ML-r²SCAN+rVV10 with HSE06 band edges predicts that Bi(0001) on LaAlO3(10−14) (rhombohedral perovskite structure) has an electron Schottky barrier of 1.85 eV.
ML-r²SCAN+rVV10 with HSE06 band edges predicts that Ga(010) on KMgF3(110) (cubic perovskite structure) has an electron Schottky barrier of 3.31 eV.
ML-r²SCAN+rVV10 with HSE06 band edges gives Ni(111) on BaWO4(101) (scheelite structure) an electron Schottky barrier of 2.50 eV.
ML-r²SCAN+rVV10 with HSE06 band edges gives Rh(111) on CeO2(111) (fluorite structure) an electron Schottky barrier of 0.90 eV.
ML-r²SCAN+rVV10 with HSE06 band edges gives CuZn(110) on NaF(001) (rock salt structure) an electron Schottky barrier of 4.11 eV.
ML-r²SCAN+rVV10 with HSE06 band edges predicts that the V (110)–BaO-terminated BaSnO$_{3}$ (001) interface has an electron Schottky barrier of -0.74 eV.
ML-r²SCAN+rVV10 with HSE06 band edges predicts that the Pd (001)–LiF (110) interface has an electron Schottky barrier of 6.37 eV.
ML-r²SCAN+rVV10 with HSE06 band edges gives Rh(111) on Sc2O3(110) (bixbyite structure) an electron Schottky barrier of 2.66 eV.